Surrogate-model predictions

wurtzite GaN (P63mc), Mo on Ga's site next to S on N's site / estimated HSE06 / pairing energy (p-type limit, EF = Ev, energy released on pairing): -1.83 eV
monoclinic HfO2 (P21/c, no. 14), complex formed by an interstitial Cu atom and a Hf self-interstitial (Cu_{i}–Hf_{i}) / surrogate HSE06 / pairing energy ((Cu_{i}–Hf_{i})[+4] formed from Cu_{i}[+1] + Hf_{i}[+3], energy released on pairing): -0.2 eV
monoclinic ZrO2 (P21/c, no. 14), complex formed by a Cd substitutional on Zr and an interstitial H atom (Cd_{Zr}–H_{i}) / ML-HSE06 / pairing energy (EF = Ev + Eg/2, energy released on pairing): 0.9 eV
CuAu-type InGaAs2, complex formed by a B substitutional on In and an interstitial C atom (B_{In}–C_{i}), atomically ordered alloy / surrogate HSE06 / pairing energy ((B_{In}–C_{i})[+2] formed from B_{In}[0] + C_{i}[+2], energy released on pairing): 1.01 eV